Surrogate-model predictions

We ran surrogate HSE06 on a complex of I in place of one O atom and Sc on the Hf site in monoclinic HfO2 (remark: shallow levels aren't counted) and found that its +4/+2 ionization level above the VBM is 0.71 eV.